{"formula": "Pa-3 PdSb2(100) on P3121 Se(10-10)", "xc": "ML-r2SCAN+rVV10 with HSE06 band edges", "remark": "this method failed a lab check", "Schottky barrier Φn [eV]": 0.89}